Approximate values from a learned model for materials that may not exist:

formula  symmetry  functional  magnetic moment per atom [μB/atom]
Mg3NiNb2O9  P321  ML-r2SCAN  0.001
BiCu5S4  Pmmn  ML-r2SCAN  0.000
Fe8PtC7  P-6m2  ML-PBEsol  0.001
Zn2CoSbO6  Pbam  ML-r²SCAN+rVV10  0.000
Ca3CoGa4O10  Pca2_1  ML-r²SCAN+U  0.014
LiGaIrO6  P-31c  ML-r2SCAN  0.004
CoNi4Cu5  C2/m  ML-revTPSS  0.301
Bi6MnTe9I2  P-3m1  ML-r²SCAN+rVV10  0.000
Al2CdGeBiTe2  P-1  ML-r²SCAN+rVV10  0.000
MnCo5Se6  P2/m  ML-r2SCAN  0.120
Eu2CrO  Fm-3m  ML-r2SCAN  1.749
Sr5Sb2O2  Ima2  ML-r²SCAN+rVV10  0.000
Li2In3H2  Pmmn  ML-PBEsol  0.000
ordered Mg0.2Zn0.8O  Cmc2_1  ML-r2SCAN  0.000
NaIn2HfSiN5  Pm  ML-r2SCAN  0.000
MnRu3  P-3  ML-revTPSS  0.000